These calculated values have been blurred a little, so none is exact.

Based on approximate HSE06, the binding energy (positive if they attract) (between neutral defects) for a substitutional fluorine impurity at the oxygen site complexed with a substitutional fluorine impurity at the oxygen site in ZnGaInO₄ (P2/m, monoclinic, an ordered alloy) is estimated at about 0.2 eV.
The table lists the approximate HSE06 binding energy (positive if they attract) (between neutral defects) for C on O's site next to a vacancy of O in β-Ga2O3 (C2/m) as 0.92 eV.
Question: For a substitutional fluorine impurity at the oxygen site complexed with a substitutional indium impurity at the tin site in rutile SnO₂ (P4₂/mnm, tetragonal), what is the binding energy (positive if they attract) (between neutral defects) in approximate HSE06? Answer: about 2.90 eV.
Our approximate HSE06 estimate of the binding energy (positive if they attract) (between neutral defects) for Sn on Ga's site next to interstitial H in β-Ga2O3 (C2/m) is -0.2 eV.
For a substitutional tungsten impurity at the indium site complexed with an indium-site vacancy in ZnGaInO₄ (P2/m, monoclinic, an ordered alloy) (remark: the host may rearrange around v_In(0)), the binding energy (positive if they attract) (between neutral defects) expected from approximate HSE06 is 7.68 eV.
For a system consisting of a zinc-site vacancy complexed with a hydrogen interstitial in zincite (ZnO), the approximate HSE06 binding energy (positive if they attract) (between neutral defects) is 4.3 eV.
In the case of Ti on Hf's site next to Y on Hf's site in HfSiO4 (I41/amd), the binding energy (positive if they attract) (between neutral defects) from approximate HSE06 is about -0.15 eV.
When a substitutional calcium impurity at the gallium site complexed with a gallium-site vacancy in wurtzite GaN (P6₃mc, hexagonal) (remark: the host may rearrange around Ca_Ga–v_Ga(0); Ca_Ga–v_Ga can rearrange into a lower defect) is treated with approximate HSE06, the binding energy (positive if they attract) (between neutral defects) is 2.37 eV.
Approximate HSE06 binding energy (positive if they attract) (between neutral defects) for a substitutional magnesium impurity at the hafnium site complexed with a lithium interstitial in monoclinic HfO₂ (P2₁/c, monoclinic): 4.84 eV.
Evaluating the binding energy (positive if they attract) (between neutral defects) for a substitutional beryllium impurity at the aluminum site complexed with a substitutional carbon impurity at the nitrogen site in wurtzite AlN with approximate HSE06 gives about 1.30 eV.
The table lists the approximate HSE06 binding energy (positive if they attract) (between neutral defects) for Hf on Zr's site next to Mg on Zr's site in monoclinic ZrO2 (P21/c) as about 0.16 eV.
The value we adopt for the approximate HSE06 binding energy (positive if they attract) (between neutral defects) of Li on Ga's site next to Si on Ga's site in β-Ga2O3 (C2/m) is 3.79 eV.
The binding energy (positive if they attract) (between neutral defects) for a substitutional nitrogen impurity at the oxygen site complexed with a substitutional nitrogen impurity at the oxygen site in wurtzite ZnO, according to approximate HSE06, is about 0.00 eV.
The approximate HSE06 result for the binding energy (positive if they attract) (between neutral defects) of a substitutional fluorine impurity at the oxygen site complexed with a substitutional magnesium impurity at the gallium site in monoclinic Ga₂O₃ is about 4.06 eV.
Applied to Si on Ga's site next to a vacancy of In in CuAu-I ordered InGaAs2 (P-4m2, an ordered alloy) (remark: Si_Ga–v_In can rearrange into a lower defect; v_In can rearrange into a lower defect), approximate HSE06 gives the binding energy (positive if they attract) (between neutral defects) as 0.7 eV.
The predicted binding energy (positive if they attract) (between neutral defects) for a substitutional calcium impurity at the zirconium site complexed with a substitutional titanium impurity at the zirconium site in monoclinic ZrO₂ (P2₁/c, monoclinic) (remark: the host may rearrange around Ca_Zr–Ti_Zr(0); the host may rearrange around Ca_Zr(0)), using approximate HSE06, is 0.12 eV.
